# Neural-network predictions for real and hypothetical materials (not first-principles results)

Q: What does ML-r2SCAN meta-GGA give for the (001) facet of Ba-Ir-Ga compound BaIrGa₃ [P1̄]?
A: The surface energy is 0.76 J/m2.